Output of a DFT surrogate for materials that may not exist.

When a neutral missing silicon atom in CaSi (Cmcm) (at the Si-rich extreme) is calculated with ML-r2SCAN, the formation energy is 1.90 eV.
We ran ML-r2SCAN on a neutral missing chlorine atom in CuTeCl (Ibca) (at the Cl-rich extreme) and found that its formation energy is 2.39 eV.
We ran ML-r2SCAN on a neutral missing sulfur atom in Mo3CaS4 (P-1) (at the S-rich extreme) and found that its formation energy is 3.63 eV.
We ran ML-r2SCAN on a neutral missing lithium atom in Sn2IrLi5 (P-4m2) (at the Li-rich extreme) and found that its formation energy is 0.74 eV.
We ran ML-r2SCAN on a neutral missing aluminum atom in Al2NbC3 (R-3m) (at the Al-rich extreme) and found that its formation energy is 2.42 eV.
We ran ML-r2SCAN on a neutral missing boron atom in MgSi2B6 (R3m) (at the B-rich extreme) and found that its formation energy is 3.02 eV.
We ran ML-r2SCAN+U on a neutral missing tungsten atom in WScSr2O6 (Immm) (at the W-rich extreme) and found that its formation energy is 3.02 eV.
We ran ML-r2SCAN on a neutral missing antimony atom in Sb5Ge3 (I4/mcm) (at the Sb-rich extreme) and found that its formation energy is 0.45 eV.
When a neutral missing nitrogen atom in MnH4N5 (I4/m) (at the N-rich extreme) is calculated with ML-r2SCAN, the formation energy is -0.21 eV.
When a neutral missing oxygen atom in IrPtO4 (P2/m) (at the O-rich extreme) is calculated with ML-r2SCAN, the formation energy is 2.77 eV.
We ran ML-r2SCAN on a neutral missing barium atom in V5Ba3O15 (P4/mbm) (at the Ba-rich extreme) and found that its formation energy is 7.44 eV.
When a neutral missing hafnium atom in HfSi2 (Cmcm) (at the Hf-rich extreme) is calculated with ML-r2SCAN, the formation energy is 3.28 eV.
We ran ML-r2SCAN+rVV10 on a neutral missing sulfur atom in MgY2S4 (Cmmm) (at the S-rich extreme) and found that its formation energy is 4.69 eV.
When a neutral missing germanium atom in Zn2GeO4 (Fd-3m) (at the Ge-rich extreme) is calculated with ML-r2SCAN+U, the formation energy is 10.29 eV.
We ran ML-r2SCAN on a neutral O vacancy in LaSc7O12 (C2/c) (O-rich) and found that its formation energy is 6.66 eV.
We ran ML-r2SCAN on a neutral missing platinum atom in PtNi3Ge4 (P21/m) (at the Pt-rich extreme) and found that its formation energy is 1.96 eV.
We ran ML-r2SCAN on a neutral Ga vacancy in Mg2RuGa (P63/mmc) (Ga-rich) and found that its formation energy is 1.96 eV.
We ran ML-r2SCAN+rVV10 on a neutral S vacancy in Mg4Al2TeS6 (I-42d) (S-rich) and found that its formation energy is 4.17 eV.
When a neutral O vacancy in S3Sb2O8 (R-3m) (O-rich) is calculated with ML-r2SCAN, the formation energy is 2.51 eV.
We ran ML-r2SCAN on a neutral missing tungsten atom in W2SnO8 (P2/c) (at the W-rich extreme) and found that its formation energy is 14.12 eV.
We ran ML-r2SCAN+rVV10 on a neutral missing bromine atom in Sr3SbBr3 (Pm-3m) (at the Br-rich extreme) and found that its formation energy is 4.34 eV.
We ran ML-r2SCAN on a neutral missing gallium atom in ordered SrGa0.25Al0.75 (Pmm2) (at the Ga-rich extreme) and found that its formation energy is 1.42 eV.
When a neutral missing manganese atom in Cd9Mn3Cl20 (P21) (at the Mn-rich extreme) is calculated with ML-r2SCAN+rVV10, the formation energy is 1.94 eV.
When a neutral missing oxygen atom in Cu2O (P43212) (at the O-rich extreme) is calculated with ML-r2SCAN, the formation energy is 2.51 eV.